# Machine-learning estimates for real and hypothetical materials

Calculations on RhPtCdGa [F-43m] with ML-DFT (r2SCAN) yield a ħω_p of 5.81 eV.

Calculations on a C dopant on a P site in monoclinic Sn₂Be₂As₃P [C2] with ML-hybrid DFT (HSE06) (remark: further charges may be stable) yield a (0/-1) CTL above the VBM of 0.02 eV.

With ML-r²SCAN+rVV10, we obtain for 1L-MoSSe (Se side down) in contact with Rh(110) an unrelaxed W_sep of 1.57 J/m^2.

Calculations on an In₀.₁₈₇₅Ga₀.₈₁₂₅As₀.₃₇₅Sb₀.₆₂₅/Al₀.₃₁₂₅Ga₀.₆₈₇₅As₀.₂₅Sb₀.₇₅ heterostructure, coherently strained to (001)-oriented In₀.₂₅Ga₀.₇₅As with ML-HSE06 + spin-orbit coupling (remark: this method failed a lab check) yield a VBO (first layer − the second layer) of 0.09 eV.

Calculations on a Pt₃Sn(111) coating on brookite-structured TiO₂(001) with ML-r²SCAN+rVV10 (remark: this method failed a lab check) yield a W_sep of 0.95 J/m^2.

Calculations on a Zn₀.₀₆₂₅Mg₀.₉₃₇₅S₀.₄₃₇₅Se₀.₅₆₂₅/Al₀.₅Ga₀.₅As₀.₂₅Sb₀.₇₅ heterostructure, coherently strained to (001)-oriented In₀.₇₅Al₀.₂₅As with ML-HSE06 + spin-orbit coupling (remark: this method failed a lab check) yield a CBO (second layer − the first layer) of 0.14 eV.

With ML-DFT (r2SCAN), we obtain for melt-quenched amorphous W–Ge–Y–O (14.1 at.% W, 8.4 at.% Ge, 7.5 at.% Y and 70.1 at.% O) (remark: a learned potential made the glass) an ε_s of 10.2.

Calculations on Sc5Mn10Sb3As2O30 [P-1] with ML-hybrid DFT (HSE06) yield a predicted VBM–CBM gap of 3.15 eV.

With ML-DFT (r2SCAN), we obtain for a (331) slab of cubic AlCoCa₂O₆ [Fm3̄m] a surface formation energy of 1.29 J/m^2.

With ML-DFT (r2SCAN), we obtain for a-FeCoB (atomic ratio Fe:Co:B = 60:26:14) (remark: a learned potential made the glass; the modulus is about 15% above a fully relaxed glass's) an E-modulus of 165 GPa.

Calculations on a (102) slab of tetragonal Ga₂Co₃Ge [P4/mmm] with ML-DFT (r2SCAN) yield an electron work function of 4.66 eV.

Calculations on orthorhombic MnCdAg₂Te₂Se₂ [Fmm2] with ML-DFT (r2SCAN) yield a formation enthalpy of -0.36 eV atom⁻¹.